Calculated results with some random noise added

The Zr_Sc-V_O complex in bixbyite Sc2O3 was studied in approximate HSE06, where its reaction energy gain for Zr_Sc(+1) + v_O(+2) → Zr_Sc–v_O(+3) equals -1.33 eV.
Substitutional Nb on the Mo sublattice next to a P_S substitution in bulk 2H-MoS2 was studied in approximate HSE06, where its charge-conserving binding energy for Nb_Mo(-1) + P_S(-1) + 2 h⁺ → Nb_Mo–P_S(0) equals 0.25 eV.
Fe substituting for Ga next to an interstitial F atom in wurtzite GaN in P63mc was studied in approximate HSE06 (remark: Fe_Ga–F_i can rearrange into a lower defect; F_i can rearrange into a lower defect), where its binding energy, neutral complex from neutral partners equals 0.51 eV.
In substituting for Hf beside substitutional Ba on the Hf sublattice in monoclinic HfO2 was studied in approximate HSE06 (remark: the host may rearrange around Ba_Hf–In_Hf(0); the host may rearrange around Ba_Hf(0)), where its binding energy, neutral complex from neutral partners equals 0.97 eV.
Within approximate HSE06, Si on Ga's site next to interstitial H in β-Ga2O3 is found to have a binding energy (positive if they attract) (Si_Ga(+1) + H_i(+1) → Si_Ga–H_i(+2)) of -0.33 eV.
F on O's site next to a vacancy of O in sapphire (Al2O3) was studied in approximate HSE06, where its reaction energy gain for F_O(+1) + v_O(+2) → F_O–v_O(+3) equals -0.44 eV.
Within approximate HSE06, Ca on Y's site next to F on O's site in cubic Y2O3 in Ia-3 is found to have a binding energy (positive if they attract) (Ca_Y(0) + F_O(+1) → Ca_Y–F_O(+1)) of 0.41 eV.
Within approximate HSE06, the first-neighbour pair formed by an empty N lattice site and the Ge_Si substitutional defect in β-Si3N4 in P63/m is found to have an association energy for Ge_Si(-2) + v_N(-1) → Ge_Si–v_N(-3) of 0.64 eV.
The first-neighbour pair formed by the In_Sn substitutional defect and Sb substituting for Sn in rutile SnO2 was studied in approximate HSE06, where its equilibrium binding energy at the conduction band's bottom equals 0.7 eV.
Within approximate HSE06, the C_N-C_N complex in h-BN in P63/mmc is found to have a stabilization energy of the pair in C_N(0) + C_N(0) → C_N–C_N(0) of -0.18 eV.
Within approximate HSE06, a complex of Sn on the Zn sublattice and substitutional Cu on the Zn site at nearest-neighbour separation in wurtzite ZnO is found to have a binding energy at E_F = mid-gap of 0.19 eV.
The S vacancy paired with a vacant S site at nearest-neighbour distance in sphalerite (ZnS) was studied in approximate HSE06, where its binding energy associated with v_S(-1) + v_S(-1) → v_S–v_S(-2) equals 0.97 eV.
A vacancy on the C sublattice directly beside B occupying one Si site in 3C-SiC in F-43m was studied in approximate HSE06, where its binding energy (positive if they attract) (between neutral defects) equals 3.54 eV.
The P_Ge-O_i complex in diamond-cubic Ge was studied in approximate HSE06, where its binding energy, neutral complex from neutral partners equals 0.36 eV.
Al at a Hf site paired with Y in place of one Hf atom in Hf0.5Zr0.5O2 in hafnia's polar orthorhombic form, with Hf and Zr in alternate (001) planes was studied in approximate HSE06 (remark: the host may rearrange around Al_Hf–Y_Hf(0)), where its fixed-charge binding energy (q = 0) equals 1.69 eV.
Within approximate HSE06, Mo on W's site next to a vacancy of W in bulk 2H-WS2 is found to have a charge-conserving binding energy for Mo_W(0) + v_W(-1) → Mo_W–v_W(-1) of -0.19 eV.
Within approximate HSE06, the Ti_Hf substitutional defect as a nearest neighbour of an extra H atom between lattice sites in hafnon, HfSiO4 is found to have a binding energy (positive if they attract) (Ti_Hf(-2) + H_i(-1) → Ti_Hf–H_i(-3)) of -0.08 eV.
Within approximate HSE06, interstitial H next to interstitial H in wurtzite AlN is found to have a neutral complex dissociation energy of 3.78 eV.
The Y-on-Ca substitution in the first coordination shell of an interstitial H atom in fluorite CaF2 was studied in approximate HSE06 (remark: Y_Ca–H_i(+2) is lower with its parts further apart), where its pair binding energy for a Fermi level at the host's own trapped hole's level equals -0.82 eV.
Within approximate HSE06, the C_As-In_Ga complex in zinc-blende GaAs is found to have a fixed-charge binding energy for C_As(-1) + In_Ga(0) → C_As–In_Ga(-1) of -0.18 eV.
Within approximate HSE06, N on O's site next to Si on La's site in A-La2O3 (remark: the host may rearrange around N_O(+2)) is found to have a pair binding energy (N_O(+2) + Si_La(+1) → N_O–Si_La(+3)) of 0.41 eV.
Within approximate HSE06, Au on Si's site next to interstitial Na in silicon is found to have an energy gain upon Au_Si(-1) + Na_i(+1) → Au_Si–Na_i(0) of 0.84 eV.
Within approximate HSE06, a complex of a Ge_Zr substitution and a La_Zr substitution in monoclinic ZrO2 is found to have a binding energy (positive if they attract) (between neutral defects) of 1.26 eV.
Within approximate HSE06, C on O's site next to C on Si's site in alpha-quartz SiO2 in P3221 is found to have a binding energy, neutral complex from neutral partners of 2.62 eV.
Within approximate HSE06, P on Te's site next to P on Te's site in ZnTe in F-43m is found to have an energy gain upon P_Te(-1) + P_Te(-1) + 3 h⁺ → P_Te–P_Te(+1) of 0.56 eV.
The nearest-neighbour configuration of As substituting for Ge and As occupying one Ge site in rutile GeO2 was studied in approximate HSE06, where its binding energy (positive if they attract) (between neutral defects) equals 1.12 eV.
Within approximate HSE06, Be at a C site paired with a H_i interstitial in diamond is found to have a binding energy for E_F pinned at the valence band's top of 2.46 eV.
Within approximate HSE06, F on O's site next to interstitial H in tetragonal SrTiO3 in I4/mcm (remark: sensitive to the host's soft mode; the perfect host can distort, which the reference lacks) is found to have a binding energy for F_O(+1) + H_i(+1) → F_O–H_i(+2) of -0.07 eV.
A vacancy left by a missing Sb atom adjacent to Si substituting for Sb in cubic GaSb was studied in approximate HSE06 (remark: Si_Sb–v_Sb can rearrange into a lower defect; v_Sb can rearrange into a lower defect), where its complex binding energy, Si_Sb(-1) + v_Sb(+1) + 2 h⁺ → Si_Sb–v_Sb(+2) equals 0.09 eV.
A complex of one P atom in place of a host Si atom and P substituting for Si at nearest-neighbour separation in zircon, ZrSiO4 was studied in approximate HSE06, where its binding energy of the +2 complex equals 0.28 eV.
A nearest-neighbor pair of a vacant O site and F at an O site in rock-salt MgO was studied in approximate HSE06, where its binding energy for F_O(+1) + v_O(+1) → F_O–v_O(+2) equals 0.11 eV.
A vacancy of O next to a vacancy of O in Si2N2O in Cmc21 was studied in approximate HSE06, where its pair binding energy (v_O(-1) + v_O(-1) → v_O–v_O(-2)) equals 0.63 eV.